{"compound": "cubic Cs₄Cr₂AgHgF₁₂", "space_group": "Fm3̄m", "system": "absolute temperature 300 K", "method": "ML-r2SCAN+U", "isotopically pure lattice thermal conductivity [W/(m K)]": 0.8}